Estimates for ideal, clean interfaces

Q: What does ML-r²SCAN+rVV10 give for rhombohedral Ge4As2Te7(0001)/tetragonal La2O2Te(101)?
A: The work per unit area to separate the interface into two free surfaces is 0.43 J m⁻².

Q: What does ML-r²SCAN+rVV10 give for Pm-3m LiTl(111) on Fm-3m RbH(100) (remark: this method failed a lab check: work of separation)?
A: The work per unit area to separate the interface into two free surfaces is 0.64 J m⁻².

Q: What does ML-r²SCAN+rVV10 give for rocksaline MgMoN2(0001)/cubic CsPbF3(100)?
A: The work per unit area to separate the interface into two free surfaces is 1.82 J m⁻².

Task: estimate the ML-r²SCAN+rVV10 result for orthorhombic Pd3S(111)/cubic TbHg(110).
Answer: work per unit area to separate the interface into two free surfaces 3.12 J m⁻²

Task: estimate the ML-r²SCAN+rVV10 result for orthorhombic Ti6Ge5(011)/trigonal CaI2(0001) (remark: this method failed a lab check: work of separation).
Answer: work per unit area to separate the interface into two free surfaces 0.29 J m⁻²

Q: What does ML-r²SCAN+rVV10 give for Im-3m W(110) on Pnma LaRhO3(100) (remark: this method failed a lab check: work of separation)?
A: The work per unit area to separate the interface into two free surfaces is 4.41 J m⁻².

Q: What does ML-r²SCAN+rVV10 give for hexagonal ZnO(10-10)/trigonal MgAl2C2(10-11)?
A: The work per unit area to separate the interface into two free surfaces is 1.87 J m⁻².

Q: What does ML-r²SCAN+rVV10 give for cubic PbS(100)/tetragonal BaZrN2(001)?
A: The work per unit area to separate the interface into two free surfaces is 0.96 J m⁻².

Task: estimate the ML-r²SCAN+rVV10 result for a film of Pb(111) on VSi-terminated A15-type V3Si(001) (remark: this method has passed no lab check, and failed one on pairs that react).
Answer: reversible work per unit area to separate the interface into two free surfaces 2.09 J m⁻²

Q: What does ML-r²SCAN+rVV10 give for wurtzite-derived Mg2PN3(100)/hexagonal BaAgP(10-12)?
A: The work per unit area to separate the interface into two free surfaces is 0.92 J m⁻².

Task: estimate the ML-r²SCAN+rVV10 result for CrB-type NiB(010)/α2-Ti3Al(10-10).
Answer: work per unit area to separate the interface into two free surfaces 3.92 J m⁻²

Task: estimate the ML-r²SCAN+rVV10 result for hexagonal Ti2AlC(0001)/cubic PbSe(100) (remark: this method failed a lab check: work of separation).
Answer: work per unit area to separate the interface into two free surfaces 3.13 J m⁻²

Task: estimate the ML-r²SCAN+rVV10 result for P6/mmm MgB2(10-11) on Fd-3m ZrMo2(111).
Answer: work per unit area to separate the interface into two free surfaces 3.92 J m⁻²

Task: estimate the ML-r²SCAN+rVV10 result for monoclinic TiO(001)/orthorhombic SrSn(001).
Answer: work per unit area to separate the interface into two free surfaces 1.35 J m⁻²

Q: What does ML-r²SCAN+rVV10 give for cubic Nb3Pt(110)/cubic YB12(110)?
A: The work per unit area to separate the interface into two free surfaces is 5.2 J m⁻².

Task: estimate the ML-r²SCAN+rVV10 result for trigonal Sc2C(01-11)/tetragonal Zr2Ni(101).
Answer: work per unit area to separate the interface into two free surfaces 2.65 J m⁻²

Task: estimate the ML-r²SCAN+rVV10 result for palmierite-type Ba3P2O8(01-15)/palmierite-type Ba3V2O8(01-15).
Answer: work per unit area to separate the interface into two free surfaces 1.62 J m⁻²

Task: estimate the ML-r²SCAN+rVV10 result for cubic LaCd(100)/cubic LuPd(100).
Answer: work per unit area to separate the interface into two free surfaces 2.7 J m⁻²

Task: estimate the ML-r²SCAN+rVV10 result for a film of In(101) on trigonal boria-type B2O3(01−11) (remark: this method failed a lab check: a work of adhesion's change between two substrates).
Answer: reversible work per unit area to separate the interface into two free surfaces 0.24 J m⁻²

Q: What does ML-r²SCAN+rVV10 give for monoclinic InNbO4(110)/rhombohedral RbYS2(11-20)?
A: The work per unit area to separate the interface into two free surfaces is 1.12 J m⁻².

Q: What does ML-r²SCAN+rVV10 give for orthorhombic Cr3C2(100)/α-Al(100)?
A: The work per unit area to separate the interface into two free surfaces is 3.95 J m⁻².

Task: estimate the ML-r²SCAN+rVV10 result for rhombohedral RbSmS2(10-14)/tetragonal CuBSe2(110).
Answer: work per unit area to separate the interface into two free surfaces 0.38 J m⁻²

Q: What does ML-r²SCAN+rVV10 give for hexagonal NiSb(10-10)/λ-NdBO3(101) (remark: this method failed a lab check: work of separation)?
A: The work per unit area to separate the interface into two free surfaces is 0.37 J m⁻².

Q: What does ML-r²SCAN+rVV10 give for rhombohedral KErTe2(10-11)/half-Heusler VFeSb(110)?
A: The work per unit area to separate the interface into two free surfaces is 0.87 J m⁻².

Task: estimate the ML-r²SCAN+rVV10 result for cubic ScSe(100)/tetragonal AgAlS2(101) (remark: this method failed a lab check: work of separation).
Answer: work per unit area to separate the interface into two free surfaces 0.71 J m⁻²

Task: estimate the ML-r²SCAN+rVV10 result for WC-type MoP(10-10)/tetragonal K2PtCl4(001) (remark: this method failed a lab check: work of separation).
Answer: work per unit area to separate the interface into two free surfaces 0.25 J m⁻²

Task: estimate the ML-r²SCAN+rVV10 result for orthorhombic Cr3C2(001)/rhombohedral Zr3O(10-11).
Answer: work per unit area to separate the interface into two free surfaces 3.91 J m⁻²

Task: estimate the ML-r²SCAN+rVV10 result for tetragonal HgCdTe2(001) [zincblende (100)]/cubic KHgF3(100).
Answer: work per unit area to separate the interface into two free surfaces 0.72 J m⁻²

Q: What does ML-r²SCAN+rVV10 give for monoclinic Ta2Te3(20-1)/hexagonal TiSe(10-10)?
A: The work per unit area to separate the interface into two free surfaces is 0.35 J m⁻².

Task: estimate the ML-r²SCAN+rVV10 result for marcasite-type NiSb2(010)/hexagonal SrAg5(11-21).
Answer: work per unit area to separate the interface into two free surfaces 1.48 J m⁻²

Q: What does ML-r²SCAN+rVV10 give for tetragonal Ti5Te4(110)/hcp Er(0001)?
A: The work per unit area to separate the interface into two free surfaces is 1.84 J m⁻².

Q: What does ML-r²SCAN+rVV10 give for hexagonal NaO(0001)/hexagonal WS2(0001)?
A: The work per unit area to separate the interface into two free surfaces is 0.37 J m⁻².